Output of a DFT surrogate for materials that may not exist:

Crystal & Symmetry & Theory & Vibrational free energy F$_{vib}$ at T = 600 K [meV per atom] \\
\hline
trigonal K$_{3}$ErV$_{2}$O$_{8}$ & - & ML-r2SCAN & -90 \\
TbAl2In & Fm-3m & ML-r2SCAN & -164 \\
monoclinic B$_{4}$Te$_{3}$Se$_{3}$ & Cm & ML-r2SCAN+rVV10 & -92 \\
orthorhombic RbNa$_{2}$BO$_{3}$ & Pnma & ML-r2SCAN & -62 \\
MgGeTeO6 & P-31c & ML-r2SCAN+U & -9 \\
monoclinic Ba$_{4}$SiAg$_{2}$Te$_{4}$S$_{3}$ & Cc & ML-r2SCAN+rVV10 & -215 \\
monoclinic Br$_{2}$O$_{5}$ & P2$_{1}$/c & ML-r2SCAN+rVV10 & -83 \\
rhombohedral Cs$_{4}$CdBr$_{6}$ & R$\bar{3}$c & ML-r2SCAN+rVV10 & -284 \\
cubic ScAl$_{3}$ & Pm$\bar{3}$m & ML-r2SCAN & -84 \\
triclinic RaSrBe$_{2}$O$_{4}$ & P$\bar{1}$ & ML-r2SCAN & -45 \\
monoclinic CaO$_{2}$ & C2/c & ML-r2SCAN & -49 \\
monoclinic CsCrF$_{4}$ & C2/c & ML-r2SCAN+U & -111 \\
rhombohedral RbAsF$_{6}$ & R$\bar{3}$ & ML-r2SCAN & -98 \\
monoclinic ScBO$_{3}$ & P2$_{1}$/m & ML-r2SCAN & 22 \\
CaSnB2S6 & R-3 & ML-r2SCAN & -91 \\
orthorhombic Tl$_{3}$SbF$_{12}$ & Pnnm & ML-r2SCAN & -133 \\